- Cu2Ge(VO4)2 (P4/mbm): ML-r2SCAN+U and HSE06 static dielectric constant 12.0
- Eu4OI6 (P63mc): ML-r²SCAN static dielectric constant 9.8
- TlMn(CO3)H (P-6c2): ML-r2SCAN+U and HSE06 static dielectric constant 12.0
- RaMgPdO4 (Imma): ML-r2SCAN+U and HSE06 static dielectric constant 12.4
- AlCuSrTe3 (P21/m): ML-r2SCAN and r2SCAN+rVV10 static dielectric constant 15.9
- SrLaMgNpO6 (Pc): ML-r2SCAN and HSE06 static dielectric constant 19.3
- Bi5WLi11 (Cm): ML-r²SCAN static dielectric constant 18.8
- In2ZnTiO6 (P21/c): ML-r2SCAN and HSE06 static dielectric constant 35.2
- ordered Ba0.5Sr0.5Sb2O4 (Imm2): ML-r²SCAN static dielectric constant 16.4
- ordered Hg0.5Zn0.5Se0.5S0.5 (Aem2): ML-HSEsol static dielectric constant 13.0
- CoMgP4O12 (C2/c): ML-r2SCAN+U and HSE06 static dielectric constant 5.49
- FeMgSbO5 (C2/c): ML-r2SCAN+U, with HSE06's ε∞ static dielectric constant 11.0
- ordered Zn0.875Cd0.125GeAsP (P-1): ML-r2SCANh static dielectric constant 13.0
- ordered Sr2SnBiTe0.5Se3.5 (P21/m): ML-r2SCAN and r2SCAN+rVV10 static dielectric constant 49.6
- ordered SrW0.5Mo0.5O4 (I-4): ML-r²SCAN static dielectric constant 9.5
- MgSr3Ba8Sb8 (Ibam): ML-r2SCAN and r2SCAN+rVV10 static dielectric constant 18.7
- Mg3CdIn2Se3S4 (Pna21): ML-r2SCAN+rVV10 static dielectric constant 8.0
- SnTi3Cu3Li5O12 (P-1): ML-r2SCANh static dielectric constant 19.0
- Tl4Zr19I4 (P-43n): ML-r2SCAN0 static dielectric constant 24.2
- BaVP2O8 (P-1): ML-r2SCAN+U and HSE06 static dielectric constant 11.9
- TlFeTeO6 (P-31c): ML-r2SCAN+U and HSE06 static dielectric constant 14.1
- CoCuP2O7 (C2): ML-r2SCAN+U and HSE06 static dielectric constant 11.3
- Ti2Zn2O5 (Pmn21): ML-r2SCAN+U and HSE06 static dielectric constant 21.4
- Cs2P2S6 (Immm): ML-r2SCAN and r2SCAN+rVV10 static dielectric constant 5.58